Estimates, from a fitted model

For each compound: ML-estimated Young's modulus [GPa]; ML-estimated energy of formation [eV/atom]; ML-estimated Debye temperature [K]; ML-estimated thermal expansion coefficient [10⁻⁶/K]; ML-estimated bulk modulus B [gigapascals]
Co1 In6: 51 -0.06 170 20.1 60
Be1 Ce1 N1 P1: 180 -1.30 430 10.5 112
C2 P1 Ti3: 370 -1.12 770 8.9 203
Mo0.9Cr0.1C0.91 (Fm-3m): 490 -0.19 710 6.0 331
C4 Hf1 Mo1 Ta1 Zr1: 450 -0.80 620 7.2 275
Al0.8Co6.27Ni0.05W0.88: 260 -0.10 450 10.9 209
Al2 La2 O7 Sr1: 240 -3.62 550 10.0 160
Cd3 Cu1 Li5: 41 -0.18 250 31.0 36.4
LiYb0.15Y0.85F4: 100 -4.06 420 11.9 80
Ho2 La1 Nb1 S7: 90 -1.97 300 12.6 74
hexagonal Au1 Si1 (P6_3/mmc, No. 194): 100 -0.05 230 12.6 116
WSn: 210 0.15 300 7.6 153
Ti0.38Ta0.53V0.09C0.75Os0.25: 390 -0.70 490 7.1 291
KAs3: 21 -0.25 180 29.9 14.2
CdAs1.98P0.02: 55 -0.08 210 7.5 44.4
Yb1.7Sc0.3Si2O7: 190 -3.50 510 4.6 153